Surrogate-model predictions

We ran ML-predicted r2SCAN+rVV10 on the B20 PdGa(100)/cubic Ba₃SnO(100) interface and found that its ideal work of separation (W_sep) is 1.7 J m-2.
When R3m BaTiO3(11-20) on I-42d ZnSnAs2(110) is calculated with ML-predicted r2SCAN+rVV10, the ideal work of separation (W_sep) is 1 J m-2.
When the tetragonal PbTiO₃(100)/tetragonal Rb₂HgO₂(001) interface is calculated with ML-predicted r2SCAN+rVV10, the ideal work of separation (W_sep) is 1.7 J m-2.
We ran ML-predicted r2SCAN+rVV10 on the L10 MnPt(101)/trigonal Ta₂C(01-11) interface and found that its ideal work of separation (W_sep) is 3.7 J m-2.
When the orthorhombic ThS₂(001)/rhombohedral Bi₂Te₃(0001) interface is calculated with ML-predicted r2SCAN+rVV10, the ideal work of separation (W_sep) is 0.5 J m-2.
When the rhombohedral Ba₃Nb₂O₈(0001)/orthorhombic LaInO₃(110) interface is calculated with ML-predicted r2SCAN+rVV10, the ideal work of separation (W_sep) is 1.3 J m-2.
We ran ML-predicted r2SCAN+rVV10 on I41/amd Mo2N(001) on P-3m1 SrMg2Sb2(0001) (remark: this method failed a lab check: work of separation) and found that its ideal work of separation (W_sep) is 1.4 J m-2.
When the rhombohedral MoS₂(0001)/orthorhombic perovskite NaMgF₃(001) interface is calculated with ML-predicted r2SCAN+rVV10, the ideal work of separation (W_sep) is 0.2 J m-2.
When the trigonal HfS₂(0001)/orthorhombic Ag₂O₃(010) interface is calculated with ML-predicted r2SCAN+rVV10, the ideal work of separation (W_sep) is 1 J m-2.
When the cubic ZrIr₃(100)/orthorhombic Bi₂TeO₅(100) interface is calculated with ML-predicted r2SCAN+rVV10 (remark: this method failed a lab check: work of separation), the ideal work of separation (W_sep) is 2.1 J m-2.
When the cubic NiAl(111)/tetragonal Ti₅Si₄(100) interface is calculated with ML-predicted r2SCAN+rVV10, the ideal work of separation (W_sep) is 4 J m-2.
When the orthorhombic SrNbO₃(100)/fcc Ag(110) interface is calculated with ML-predicted r2SCAN+rVV10, the ideal work of separation (W_sep) is 1.6 J m-2.
We ran ML-predicted r2SCAN+rVV10 on the orthorhombic Bi₂GeO₅(100)/sulvanite-type Cu₃VSe₄(100) interface and found that its ideal work of separation (W_sep) is 0.6 J m-2.
We ran ML-predicted r2SCAN+rVV10 on the MAX-phase Zr₂InN(10-10)/fcc Th(100) interface and found that its ideal work of separation (W_sep) is 1.7 J m-2.
When the rhombohedral Ni₃C(01-12)/monoclinic Gd₃BiO₃(001) interface is calculated with ML-predicted r2SCAN+rVV10 (remark: this method failed a lab check: work of separation), the ideal work of separation (W_sep) is 2 J m-2.
When the bcc Cs(100)/hexagonal GaN(10-10) interface is calculated with ML-predicted r2SCAN+rVV10 (remark: this method failed a lab check: work of separation), the ideal work of separation (W_sep) is 0.8 J m-2.
When the hexagonal MoN(10-10)/cubic ZrIr₃(100) interface is calculated with ML-predicted r2SCAN+rVV10, the ideal work of separation (W_sep) is 5 J m-2.
We ran ML-predicted r2SCAN+rVV10 on V(110)/Ta-terminated ε-TaN-type TaN(0001) (remark: this method has passed no lab check, and failed one on pairs that react) and found that its separation work is 5.5 J m-2.
When Pt(001)/Ti-terminated Ti₅Si₃(10−11) is calculated with ML-predicted r2SCAN+rVV10 (remark: this method has passed no lab check, and failed one on pairs that react), the separation work is 5.7 J m-2.
We ran ML-predicted r2SCAN+rVV10 on the hexagonal Zr(0001)/tetragonal Zr₂Ni(101) interface and found that its ideal work of separation (W_sep) is 3.3 J m-2.
When Pm-3m TaIr3(110) on R-3c LaAlO3(11-20) is calculated with ML-predicted r2SCAN+rVV10 (remark: this method failed a lab check: work of separation), the ideal work of separation (W_sep) is 2.3 J m-2.
When P63/mmc AlTi4N3(0001) on Fd-3m YNi2(100) is calculated with ML-predicted r2SCAN+rVV10, the ideal work of separation (W_sep) is 4.1 J m-2.
When the cubic ThN(111)/hexagonal AlN(0001)B interface is calculated with ML-predicted r2SCAN+rVV10 (remark: this method failed a lab check: work of separation), the ideal work of separation (W_sep) is 3.2 J m-2.
When Fm-3m PaAs(100) on F-43m InP(110) is calculated with ML-predicted r2SCAN+rVV10 (remark: this method failed a lab check: work of separation), the ideal work of separation (W_sep) is 1.3 J m-2.
We ran ML-predicted r2SCAN+rVV10 on the B2 HoRh(100)/cubic InSb(100) interface (remark: this method failed a lab check: work of separation) and found that its ideal work of separation (W_sep) is 2.9 J m-2.
We ran ML-predicted r2SCAN+rVV10 on the orthorhombic NbB(010)/rhombohedral ZnPdF₆(01-12) interface (remark: this method failed a lab check: work of separation) and found that its ideal work of separation (W_sep) is 5.9 J m-2.
When Fd-3m LaPt2(110) on Fm-3m DyH2(111) is calculated with ML-predicted r2SCAN+rVV10, the ideal work of separation (W_sep) is 2.1 J m-2.
We ran ML-predicted r2SCAN+rVV10 on the cubic ScAuSn(110)/cubic FeSi(100) interface and found that its ideal work of separation (W_sep) is 2.8 J m-2.
We ran ML-predicted r2SCAN+rVV10 on the hexagonal CrSb(10-10)/orthorhombic PdSe₂(001) interface (remark: this method failed a lab check: work of separation) and found that its ideal work of separation (W_sep) is 0.7 J m-2.
When the c-BN(100)/rhombohedral SbI₃(10-11) interface is calculated with ML-predicted r2SCAN+rVV10, the ideal work of separation (W_sep) is 0.4 J m-2.
When the fcc Pt(110)/cubic Rb₂PtCl₆(100) interface is calculated with ML-predicted r2SCAN+rVV10 (remark: this method failed a lab check: work of separation), the ideal work of separation (W_sep) is 0.5 J m-2.
We ran ML-predicted r2SCAN+rVV10 on the orthorhombic SrRuO₃(100)/tetragonal Ta₃B₂(110) interface and found that its ideal work of separation (W_sep) is 3.5 J m-2.